Estimates from a network trained on simulations (not calculations).

ML-r2SCAN+rVV10 run on Sr3Sn2O7 in Cmmm, (0 1 0) face, from the bulk band edges finished: CBM depth below vacuum = 1.56 eV
ML-HSE06 hybrid DFT run on B2SbP in C2/m, (0 0 1) face, from the bulk band edges finished: CBM depth below vacuum = 3.71 eV